Surrogate-model predictions for possibly hypothetical materials.

Mg₃In₂Se₆ (R3̄m, #166), N_Se by ML-r2SCAN+rVV10 with HSE06 band edges (remark: further charges may be stable) → (0/-) level relative to the valence band maximum 0.35 eV
Na₂PdH₆ (Fm3̄m, #225), V_Na by ML-r2SCAN with HSE06 band edges (remark: further charges may be stable) → (0/-) level relative to the valence band maximum 1.43 eV
AgAuLu₂O₄ (P6̄m2, #187), V_Au by ML-HSE06 (remark: further charges may be stable) → (0/-) level relative to the valence band maximum 0.21 eV
Lu₁₅Cu₃IrO₃₀ (R3̄, #148), Lu_Ir by ML-HSE06 (remark: further charges may be stable) → (0/-) level relative to the valence band maximum 0.33 eV
aluminum metaphosphate (P2₁/c, #14), Si_P by ML-r2SCAN with HSE06 band edges (remark: further charges may be stable) → (0/-) level relative to the valence band maximum 2.19 eV
BZnAsO (P4/nmm, #129), C_As by ML-r2SCAN with HSE06 band edges (remark: further charges may be stable) → (0/-) level relative to the valence band maximum 0.01 eV
TiSiSn₆Se₅S₅ (I4̄, #82), Mg_Ti by ML-r2SCAN+rVV10 with HSE06 band edges (remark: further charges may be stable) → (0/-) level relative to the valence band maximum 0.16 eV
strontium orthostannate (I4/mmm, #139), Mo_Sn by ML-HSE06 (remark: further charges may be stable) → (0/-) level relative to the valence band maximum 4.03 eV
Cs₁₅Mg₂Si₅Bi₃As₆P₄ (P2₁/m, #11), C_As by ML-DD-RSH-CAM (remark: further charges may be stable) → (0/-) level relative to the valence band maximum 1.07 eV
gallium arsenide (F4̄3m, #216), Asᵢ by ML-HSE06 (remark: further charges may be stable) → (0/-) level relative to the valence band maximum 0.98 eV
Li8As2Po (R3m), Ge on As's site by ML-r2SCAN+rVV10 with HSE06 band edges (remark: further charges may be stable) → (0/-) level relative to the valence band maximum 0.53 eV
Ca2TiSnSi2O10 (P-1), N on O's site by ML-HSE06 (remark: further charges may be stable) → (0/-) level relative to the valence band maximum 2.16 eV
yttrium borate (P3₁12, #151), Sc_Y by ML-DD-RSH-CAM (remark: further charges may be stable) → (0/-) level relative to the valence band maximum 7.20 eV
MgSiSbP (I212121), P vacancy by ML-DD-RSH-CAM (remark: further charges may be stable) → (0/-) level relative to the valence band maximum 0.92 eV
Ga₄CO₄ (Cmc2₁, #36), N_C by ML-DD-RSH-CAM (remark: further charges may be stable) → (0/-) level relative to the valence band maximum 4.97 eV
BaMgO₂ (Cmcm, #63), V_Ba by ML-r2SCAN with HSE06 band edges (remark: further charges may be stable) → (0/-) level relative to the valence band maximum 0.69 eV
potassium trihydrogen selenite (Pbcn, #60), In_O by ML-r2SCAN+rVV10 with HSE06 band edges (remark: further charges may be stable) → (0/-) level relative to the valence band maximum 3.55 eV
BaHfSi₃O₉ (P6̄c2, #188), Cr_Hf by ML-HSE06 (remark: further charges may be stable) → (0/-) level relative to the valence band maximum 2.02 eV
Hf3SnO8 (P2), In on Sn's site by ML-r2SCAN with HSE06 band edges (remark: further charges may be stable) → (0/-) level relative to the valence band maximum 1.12 eV
AlBi₃Se₆ (R3̄m, #166), N_Se by ML-HSE06 (remark: further charges may be stable) → (0/-) level relative to the valence band maximum 0.01 eV
BaSO4 (Pnma), Na on Ba's site by ML-r2SCAN with HSE06 band edges (remark: further charges may be stable) → (0/-) level relative to the valence band maximum 1.52 eV
Sr₃₁Mg₆Se₂₀S₁₆ (Immm, #71), V_S by ML-r2SCAN with HSE06 band edges (remark: further charges may be stable) → (0/-) level relative to the valence band maximum 2.11 eV
SrCa₂MgF₈ (P2/m, #10), Sr_Ca by ML-r2SCAN with HSE06 band edges (remark: further charges may be stable) → (0/-) level relative to the valence band maximum 8.56 eV
aluminum telluride (I4₁/amd, #141), Te_Al by ML-r2SCAN with HSE06 band edges (remark: further charges may be stable) → (0/-) level relative to the valence band maximum 0.59 eV
YCuO₂ (P6₃/mmc, #194), Sn_O by ML-HSE06 (remark: further charges may be stable) → (0/-) level relative to the valence band maximum 2.27 eV
Ag2MgBr4 (Cmmm), Cu on Mg's site by ML-HSE06 (remark: further charges may be stable) → (0/-) level relative to the valence band maximum 1.31 eV
BaSnSb2 (I-42d), Ba on Sb's site by ML-DD-RSH-CAM (remark: further charges may be stable) → (0/-) level relative to the valence band maximum 0.18 eV
GdW₂SbO₉ (C2/c, #15), V_O by ML-DD-RSH-CAM (remark: further charges may be stable) → (0/-) level relative to the valence band maximum 5.01 eV
Mg₂Sn₂As₃P (C2, #5), Cr_Sn by ML-r2SCAN+rVV10 with HSE06 band edges (remark: further charges may be stable) → (0/-) level relative to the valence band maximum 1.05 eV
distrontium silicide (Pnma, #62), Co_Sr by ML-r2SCAN with HSE06 band edges (remark: further charges may be stable) → (0/-) level relative to the valence band maximum 0.50 eV
ordered In₀.₂₅Al₀.₇₅N (Cm, #8), N_In by ML-r2SCAN with HSE06 band edges (remark: further charges may be stable) → (0/-) level relative to the valence band maximum 2.32 eV
YBiO₃ (Pnma, #62), Mg_Y by ML-HSE06 (remark: further charges may be stable) → (0/-) level relative to the valence band maximum 0.28 eV